# Machine-learning estimates for possibly hypothetical materials

ML-HSE06 + spin-orbit coupling predicts that InAs0.5625P0.4375/In0.5625Al0.125Ga0.3125As0.875Sb0.125 on InP(001) (remark: this method failed a lab check) has a hole barrier from the first layer into the second of -0.22 eV.